Surrogate-model predictions

surrogate r2SCAN+rVV10 gives a tetragonal Sn(100)/orthorhombic BaTiO3(010) junction (remark: this method failed a lab check: work of separation) an interfacial work of separation of 0.66 J/m^2.
surrogate r2SCAN+rVV10 gives a tetragonal Ti3Ge(110)/MAX-phase Ti2GaN(0001) junction an interfacial work of separation of 3.95 J/m^2.
surrogate r2SCAN+rVV10 gives an orthorhombic Cu3Sn(100)/hexagonal AlN(11-20) junction (remark: this method failed a lab check: work of separation) an interfacial work of separation of 1.63 J/m^2.
surrogate r2SCAN+rVV10 predicts that a hexagonal YB2(10-10)/bcc Mo(100) junction has an interfacial work of separation of 7.11 J/m^2.
surrogate r2SCAN+rVV10 predicts that Im-3m V(110) on P63/mmc AuSn(10-10) has an interfacial work of separation of 3 J/m^2.
surrogate r2SCAN+rVV10 gives a hexagonal SrPd5(10-10)/hexagonal Ti3Se4(11-20) junction an interfacial work of separation of 1.66 J/m^2.
surrogate r2SCAN+rVV10 gives a tetragonal MoO2(100)/palmierite-type Ba3P2O8(0001) junction (remark: this method failed a lab check: work of separation) an interfacial work of separation of 0.53 J/m^2.
surrogate r2SCAN+rVV10 gives TiAl(101) on B-ended Mo2B(001) (CuAl2 structure) (remark: this method has passed no lab check, and failed one on pairs that react) an interfacial work of separation of 4.34 J/m^2.